{"formula": "SrCaNdBiO6", "sg": "Pc", "xc": "ML-DFT-r2SCAN", "highest phonon frequency ω_max [cm-1]": 637}
{"formula": "ScV2Ga4", "sg": "I4/mmm", "xc": "ML-DFT-r2SCAN", "highest phonon frequency ω_max [cm-1]": 316}
{"formula": "AlCdBSe4", "sg": "I-4", "xc": "ML-DFT-r2SCAN", "highest phonon frequency ω_max [cm-1]": 591}
{"formula": "CoHfS3", "sg": "C2/m", "xc": "ML-r2SCAN+rVV10", "highest phonon frequency ω_max [cm-1]": 374}
{"formula": "BaCo2O4", "sg": "P21/m", "xc": "ML-r2SCAN+U", "highest phonon frequency ω_max [cm-1]": 670}
{"formula": "HfVBr6", "sg": "P-31m", "xc": "ML-r2SCAN+U+rVV10", "highest phonon frequency ω_max [cm-1]": 258}
{"formula": "FeNb3S6", "sg": "P6322", "xc": "ML-DFT-r2SCAN", "highest phonon frequency ω_max [cm-1]": 407}
{"formula": "BaNi2(As2O7)2", "sg": "P-1", "xc": "ML-r2SCAN+U", "highest phonon frequency ω_max [cm-1]": 949}